Crystal; Symmetry; Method; Result
Ca10AsRu3N10; P-6m2, hexagonal; ML-r2SCAN meta-GGA; formation energy per atom -0.85 eV atom⁻¹
Pb8I4Br3ClF8; P-1; ML-DD-r2SCANH with spin-orbit coupling; estimated E_gap 3.62 eV